{"compound": "Mg2Si5O12", "space_group": "Pmma", "method": "ML-DFT-HSE06", "optical permittivity ε_opt": 2.2}
{"compound": "junction between In0.0625Al0.6875Ga0.25As and InxGa1−xP (x = 0.9375) on GaAs0.25P0.75(001)", "method": "ML-HSE06 + spin-orbit coupling", "remark": "this method failed a lab check", "conduction band offset of In0.9375Ga0.0625P with respect to In0.0625Al0.6875Ga0.25As [eV]": -0.2}
{"compound": "Ni2CoSi", "space_group": "P21/m", "system": "Co migration by the interstitial mechanism, path: the easiest", "method": "ML-r2SCAN on a learned potential's paths", "migration barrier [eV]": 0.6}
{"compound": "Tl3O4", "space_group": "P63/m", "system": "neutral vacancy on the Tl sublattice, Tl-rich", "method": "ML-DFT-r2SCAN", "formation enthalpy [eV]": 3.1}
{"compound": "amorphous Si0.72Sr0.28O1.38N0.23", "method": "ML-DFT-r2SCAN", "remark": "a learned potential made the glass", "formation energy [eV per atom]": -2.8}
{"compound": "amorphous Al2O3–P2O5–Na2O (67 mol% Al2O3, 21 mol% P2O5, 12 mol% Na2O)", "method": "ML-DFT-r2SCAN", "remark": "a learned potential made the glass", "zero-frequency dielectric constant": 6.7}
{"compound": "Ga2Pd2O5", "space_group": "P42/m", "method": "ML-DFT-HSE06", "optical permittivity ε_opt": 5.3}
{"compound": "Ru(0001) on V-ended SrVO3(001) (cubic perovskite structure)", "method": "ML-r2SCAN+rVV10", "remark": "this method failed a lab check", "interfacial work of separation [J/m^2]": 2.3}